Properties predicted by machine learning for known or invented materials (not first-principles results)

Calculations on the LaGa2–GaN (000-1) interface with ML-r²SCAN yield an interface energy of 1.12 J/m².
With ML-r²SCAN, we obtain for the CaSi–O-terminated diamond (110) interface an interface energy of -2.77 J/m².
Calculations on the Ni3B–AlGaSb2 (001) interface with ML-r²SCAN yield an interface energy of 0.73 J/m².
Calculations on the Ta3B4–AlGaN2 (0001) interface with ML-r²SCAN yield an interface energy of 1.14 J/m².
Calculations on ScB12 on GaN(0001) with ML-r²SCAN yield an interface energy of 0.36 J/m².
With ML-r²SCAN, we obtain for La3Se4 on CdS(10-10) an interface energy of -0.31 J/m².
With ML-r²SCAN, we obtain for the TaRh3–InAlP2 (001) interface an interface energy of 0.19 J/m².
With ML-r²SCAN, we obtain for the Cr3Si–ZnO (000-1) interface an interface energy of 0.72 J/m².